Surrogate-model predictions

When Nb at a site normally held by Ga paired with one Co atom in an interstitial position at nearest-neighbour distance in wurtzite GaN is calculated with ML-predicted HSE06, the binding energy, neutral complex from neutral partners is 0.56 eV.
We ran surrogate HSE06 on zirconium substituting for tin beside nitrogen substituting for oxygen in cassiterite (SnO2) (remark: shallow levels aren't counted) and found that its transition level for 0/-1 relative to the VBM is 2.4 eV.
When a single F interstitial and Zr occupying one Al site on neighbouring sites in alpha-Al2O3 is calculated with ML-estimated HSE06, the association energy for Zr_Al(+1) + F_i(-1) → Zr_Al–F_i(0) is 1.2 eV.
We ran ML-HSE06 on the Cd_In-Sc_Ga pair in In0.5Ga0.5As, with In and Ga in alternate (001) planes (the real alloy is mostly random) and found that its energy gain upon Cd_In(-1) + Sc_Ga(0) → Cd_In–Sc_Ga(-1) is 0 eV.
When a complex of a C_O substitution and Zn replacing a Ge atom in tetragonal GeO2 is calculated with ML-HSE06 (remark: shallow levels aren't counted), the +2/0 level relative to the VBM is 2.4 eV.
We ran estimated r2SCAN on Bi substituting Si and migrating via a Si vacancy carrying total charge -2 in silicon and found that its long-range migration barrier is 1.8 eV.
We ran estimated HSE06 on interstitial Be paired with the Ge_Si substitutional defect at nearest-neighbour distance in α-quartz SiO2 (remark: shallow levels aren't counted) and found that its ε(0/-2) − E_V is 7.52 eV.
We ran ML-HSE06 on an interstitial N atom and a vacancy on the P sublattice on neighbouring sites in zinc-blende InP and found that its charge-neutral pair binding energy is 2.43 eV.
When the Cu_i-Li_i pair in fluorite CaF2 is calculated with ML-HSE06 (remark: shallow levels aren't counted), the energy of the +3/+2 transition above the valence band top is 2.81 eV.
When the O monovacancy with a single Fe atom replacing Zr as its nearest neighbour in monoclinic ZrO2 is calculated with estimated HSE06 (remark: shallow levels aren't counted), the +2/+1 level, VBM-referenced is 0.87 eV.
We ran ML-HSE06 on a nearest-neighbor pair of the antimony vacancy and a sulfur atom occupying an antimony site in zinc-blende GaSb (space group F-43m) and found that its binding energy associated with S_Sb(+1) + v_Sb(+1) → S_Sb–v_Sb(+2) is 0.11 eV.
When a Li_i interstitial next to interstitial Na in beta-Si3N4 is calculated with surrogate HSE06, the reaction energy gain for Li_i(-1) + Na_i(+1) → Li_i–Na_i(0) is 1.6 eV.